Machine-learned estimates follow: all values approximate what the named method would give, and none is a calculation or measurement. Some random noise has been added.

We consider NiB (relaxed from COD 9008947) on Si(110) with Te on a host lattice site at the interface (remark: an idealized interface), for which the ML-r2SCAN segregation energy per dopant atom is -2.21 eV.
The association energy (energy released on pairing, with all species neutral) for the Ru_i defect paired with Ba on the Si sublattice at nearest-neighbour distance in silicon, according to ML-HSE06, is 2.72 eV.
The ML-HSE06 binding energy for a complex of Ti occupying one Si site and a single Na interstitial at nearest-neighbour separation in Si2N2O (Cmc21) (remark: all defects neutral) is 1.5 eV.
Property: energy of segregation (dopant at the optimal interface site minus dopant in the semiconductor); system: the Mn interstitial placed at the amorphous Hf0.6Mg0.4O1.6-on-Si(001) interface (remark: an idealized interface; a learned potential made the glass); ML-r2SCAN value: 0.2 eV.
Density functional theory with ML-HSE06 puts the pair binding strength (energy by which the neutral pair lies below its separate neutral constituents) for a defect pair in HfSiO4 with an empty Si lattice site next to Ru at a site normally held by Si at 1.1 eV.
Our ML-r2SCAN estimate of the segregation energy (energy change on moving the dopant from inside the semiconductor to its most stable interface site) for Sb on a host lattice site located at the Si(111)/V3B2 boundary (remark: an idealized interface) is about -0.9 eV.
According to ML-HSE06, the binding energy (neutral pair relative to its separate neutral parts, positive if bound) for C on the S sublattice as a nearest neighbour of Pt on the Mo sublattice in bulk 2H-MoS2 equals 1.4 eV.
The ML-r2SCAN result for the best-site segregation energy of an interstitial N atom placed at the amorphous Al0.5Ca0.5O0.91N0.23-on-Si3Ge(001) interface (remark: an idealized interface; a learned potential made the glass) is -2.1 eV.
As for the Sc interstitial bound to a monovacancy with one Sb substituted in its first shell in silicon, the incremental binding energy (separate cluster and interstitial minus the combined complex, all neutral) with ML-HSE06 comes out at 3.10 eV.
The pair binding energy (neutral charge states, negative if unbound) for the Te_O substitutional defect as a nearest neighbour of interstitial Ag in SnO2, according to ML-HSE06, is 0.25 eV.
The work of separation after relaxation obtained with ML-r2SCAN for Cu(111) on β-gallia-type Ga2O3(010) with 0.20 ML of Al between them (remark: not checked against measurements) is 1.6 J/m².
The ML-HSE06 value of the binding energy for interstitial F in the first coordination shell of interstitial Hf in hafnon, HfSiO4 (remark: all defects neutral) is 6.7 eV.
Based on ML-r2SCAN, the segregation energy (best interface site versus semiconductor bulk, negative values favour pile-up) for Mg occupying one Si site located at the Si(001)/Ti3Sb boundary (remark: an idealized interface) is estimated at -2.8 eV.
Entry for the Na-on-Sn substitution and one B atom in place of a host Sn atom side by side in SnO2 (P42/mnm): ML-HSE06 binding energy (cost of moving the two defects far apart, all species neutral) = about 1.93 eV.
Using ML-r2SCAN, we find that the separation energy per unit area (after relaxation, impurity kept on the side that minimizes the energy) for rhombohedral oxyfluoride-type YOF(0001) coated with RuAl(110), with F at 8.1 atoms per nm² at the boundary (remark: not checked against measurements) is 0.23 J/m².
System: vanadium on a host lattice site paired with Nb on a host lattice site at nearest-neighbour distance in silicon; functional: ML-HSE06; pair binding energy (neutral charge states, negative if unbound): 2.2 eV.
ML-HSE06 | one Ta atom in an interstitial position trapped by the vacancy-centred AsV cluster in Ge (Fd-3m) | capture energy (drop in energy on adding one neutral interstitial to the neutral cluster) | 3.16 eV
